Machine-learning estimates, not calculations

Within ML-estimated r²SCAN+rVV10, Fm-3m YSb(100)/I41/a HfGeO4(001) (remark: this method failed a lab check: work of separation) is found to have an ideal work of separation (W_sep) of 0.78 J/m2.

Within ML-estimated r²SCAN+rVV10, P42/nmc ZrO2(100)/Fm-3m K2O(110) is found to have an ideal work of separation (W_sep) of 1.72 J/m2.

P63/mmc Ti2AlN(10-10)/Cmc21 WP2(010) was studied in ML-estimated r²SCAN+rVV10, where its ideal work of separation (W_sep) equals 1.91 J/m2.

Within ML-estimated r²SCAN+rVV10, Pmn21 Cu2MgSiSe4(010)/P21/c GeS2(001) is found to have an ideal work of separation (W_sep) of 0.21 J/m2.

Within ML-estimated r²SCAN+rVV10, Cmcm TaB(010)/Fd-3m ZnGa2O4(110) (remark: this method failed a lab check: work of separation) is found to have an ideal work of separation (W_sep) of 2.89 J/m2.

Within ML-estimated r²SCAN+rVV10, Imma Zn2SnO4(100) [spinel (110)]/F-43m TmNiSb(110) is found to have an ideal work of separation (W_sep) of 2.4 J/m2.

Within ML-estimated r²SCAN+rVV10, Cr(110) on ZnF2(110) (rutile structure) (remark: this method failed a lab check: a work of adhesion's change between two substrates) is found to have a separation work of 1.17 J/m2.

Pnma ZrGe(001)/Pnma ZrPtGe(001) was studied in ML-estimated r²SCAN+rVV10, where its ideal work of separation (W_sep) equals 2.94 J/m2.

I-4 Ti3Ge(110)/I4/mcm Ta2B(211) was studied in ML-estimated r²SCAN+rVV10, where its ideal work of separation (W_sep) equals 4.1 J/m2.

Fm-3m Rh2P(100)/Im-3m Fe(110) was studied in ML-estimated r²SCAN+rVV10, where its ideal work of separation (W_sep) equals 4.91 J/m2.

Fm-3m ThO2(111) on Pnma BaCu2S2(101) was studied in ML-estimated r²SCAN+rVV10, where its ideal work of separation (W_sep) equals 0.6 J/m2.

Within ML-estimated r²SCAN+rVV10, Cmcm HfGe2(010)/Fd-3m La2Zr2O7(110) (remark: this method failed a lab check: work of separation) is found to have an ideal work of separation (W_sep) of 1.59 J/m2.

Fm-3m Co(111) on P21/c Co2Al9(101) was studied in ML-estimated r²SCAN+rVV10, where its ideal work of separation (W_sep) equals 3.77 J/m2.

Within ML-estimated r²SCAN+rVV10, P63/mmc Pt2Si3(0001)/P42/nmc Nb4O5(201) is found to have an ideal work of separation (W_sep) of 1.97 J/m2.

Within ML-estimated r²SCAN+rVV10, the interface between La(001) and rock salt-type VN(110) (remark: this method has passed no lab check, and failed one on pairs that react) is found to have a separation work of 3.04 J/m2.

Within ML-estimated r²SCAN+rVV10, Cmcm Zr3AlN(001)/P6/mmm ZrB2(10-11) is found to have an ideal work of separation (W_sep) of 3.07 J/m2.

the interface between Pb(001) and ZrO2(101) (tetragonal zirconia type) was studied in ML-estimated r²SCAN+rVV10 (remark: this method failed a lab check: a work of adhesion's change between two substrates), where its separation work equals 0.41 J/m2.

Im-3m W(110)/Fm-3m ZrC(100) was studied in ML-estimated r²SCAN+rVV10, where its ideal work of separation (W_sep) equals 3.68 J/m2.

Within ML-estimated r²SCAN+rVV10, Pa-3 PdAs2(110)/P-6m2 NbN(10-12) is found to have an ideal work of separation (W_sep) of 3.26 J/m2.

P63/mmc AlTi4N3(0001)/Fm-3m LaSb(100) was studied in ML-estimated r²SCAN+rVV10, where its ideal work of separation (W_sep) equals 2.34 J/m2.

Fm-3m Rh(110)/P63mc MgTe(10-10) was studied in ML-estimated r²SCAN+rVV10 (remark: this method failed a lab check: work of separation), where its ideal work of separation (W_sep) equals 2.09 J/m2.

Within ML-estimated r²SCAN+rVV10, Pm-3m LuPd(111)/Cmcm YSi(010) is found to have an ideal work of separation (W_sep) of 2.31 J/m2.

Pm-3m LuPd(100) on Fm-3m Cs2PbCl6(100) was studied in ML-estimated r²SCAN+rVV10 (remark: this method failed a lab check: work of separation), where its ideal work of separation (W_sep) equals 1.68 J/m2.

Within ML-estimated r²SCAN+rVV10, Fm-3m YP(100)/Pm-3m NdHg(100) is found to have an ideal work of separation (W_sep) of 1.51 J/m2.